ML estimates for possibly hypothetical materials (not first-principles results)

When CeTlOBr4 in C2/m is calculated with ML-r²SCAN+rVV10, the formation energy is -1.74 eV per atom.
We ran ML-HSE06 on a learned potential's paths on hydrogen vacancy (V_H) diffusion in BiSc3Y4H8O8 in Pnma (ion charge: 2, path: the easiest) and found that its migration barrier is 0.87 eV.
We ran ML-r2SCAN on NbCrBa2O6 in P63/mmc (remark: without LO-TO splitting) and found that its highest zone-center phonon frequency is 808 cm⁻¹.
When melt-quenched amorphous Zr0.62Mg0.38ON0.41 is calculated with ML-r2SCAN (remark: a learned potential made the glass), the static dielectric constant is 21.9.
When CuAl3Ge2O8 in Pmmn is calculated with ML-r²SCAN+U and HSE06, the electronic permittivity is 3.40.
We ran ML-r²SCAN+rVV10 on the Ru(0001)/monolayer GaSe contact and found that its unrelaxed work of separation is 1.14 J/m².
When YFrTe2 in R-3m is calculated with ML-r2SCAN, the electronic permittivity is 5.91.
We ran ML-r2SCAN on Mo3Pt/SiO2 (remark: a learned potential made the glass) and found that its unrelaxed work of separation is 1.34 J/m².